# Learned estimates of DFT results for known or invented materials

Crystal	Functional	Remark	Work of separation [J m⁻²]
film of Rb2PbCl6(110) on rhombohedral Al2O3(01-12), coincidence cell 2	ML-r2SCAN+rVV10	this method failed a lab check	0.45
film of Co2Si(100) on Te2O5(001)	ML-r2SCAN+rVV10	this method failed a lab check	2.18